Approximate values: calculated results with some random noise added.

With exchange and correlation described by approximate r²SCAN+rVV10 with HSE06 band edges, the CBO (film − the substrate) for C2/m ZnV2O6(10-1) on P63mc InN(10-10) is about 1.19 eV.
We consider diffusion of niobium-site magnesium via niobium vacancies in niobium, for which the approximate r²SCAN solute-vacancy binding energy (positive = attractive) is 0.37 eV.
In the approximate HSE06 description of a hydrogen interstitial defect paired with titanium incorporated on the hafnium sublattice in hafnon (hafnium silicate), the triple acceptor level (2-/3-) below E_c is about 0.22 eV.
In the case of I41md NbAs(103) on Pnma YScO3(100) (remark: this method failed a lab check: work of separation), the work of separation W_sep from approximate r²SCAN+rVV10 is about 1.01 J/m2.
Approximate r²SCAN (Ansatz, on VASP's structure) E_seg relative to the bulk for a substitutional aluminum impurity at the a-Ti0.50(Si,Ge)0.50-on-Si0.5Ge0.5 contact (sample 3, atomic plane 3, Si site 1, first shell of 2 Ge and 2 Si): about -0.22 eV.
System: the tetragonal SnO(001)/tetragonal In2S3(001) interface; functional: approximate r²SCAN+rVV10; work of separation W_sep: about 0.1 J/m2.
The migration barrier along [0 0 1] obtained with approximate HSE06 for C migration by the interstitial mechanism in HfO2 (P21/c, monoclinic, charge +4) is 0.42 eV.
According to approximate dielectric-dependent hybrid+SOC, the CBO (second layer − the first layer) for the Ca0.5Pb0.5TiO3–LaAl0.25Sc0.75O3 heterointerface (substrate: Ca0.5Pb0.5TiO3(001)) (remark: this method failed a lab check: barrier for electrons) equals about 2.56 eV.
The entry for diffusion of tantalum-site zirconium via tantalum vacancies in bcc tantalum (Im-3m) records the approximate r²SCAN formation energy ΔE_f per vacancy as 2.7 eV.
Question: For zirconium incorporated on the hafnium sublattice paired with strontium incorporated on the hafnium sublattice in monoclinic hafnia, what is the double acceptor level (-/2-) above E_v in approximate r²SCAN? Answer: 0.39 eV.
The approximate LDA (Quantum ESPRESSO, on a learned potential's structure) prediction for the segregation energy normalised per defect of a Σ13(320) grain boundary in Ir with Cl for its roomy atom is -2.80 eV.
The entry for Mo_i migration in gallium nitride (q=+2, unpaired electrons: 2) records the approximate r²SCAN E_m (3D, upper bound) as about 1.52 eV.
With approximate HSE06, the triple donor level (3+/2+) below E_c for fluorine incorporated on the oxygen sublattice paired with carbon incorporated on the oxygen sublattice in sapphire (aluminum oxide) is about 5.37 eV.
Next is orthorhombic InOF(011) on cubic CdTe(110), where approximate r²SCAN+rVV10 with HSE06 band edges puts the CBO (film − the substrate) at about -0.72 eV.
At the approximate r²SCAN level, the E_m (3D, upper bound) for Mo_i migration in zinc oxide (q=+4, unpaired electrons: 2) (remark: In r2SCAN a form with the displaced host atom further from the guest, or the host further rearranged, lies up to 0.8 eV below the lowest compact form) is about 1.33 eV.
Note that the approximate r²SCAN+rVV10 with HSE06 band edges CBO (film − the substrate) for F-43m SiGe(110) on Fm-3m CaF2(110) is -1.15 eV.
Estimated metastable double acceptor level (-/2-) below E_c for yttrium incorporated on the calcium sublattice paired with oxygen incorporated on the fluorine sublattice in cubic calcium fluoride (Fm-3m) (remark: the host may rearrange around O_F–Y_Ca(-2)) (approximate HSE06): 0.5 eV.
